# Neural-network predictions for real and hypothetical materials (not simulated directly)

According to ML-HSE06 hybrid DFT, As13H16Br2Th (P-1) has an estimated Eg of 2.76 eV.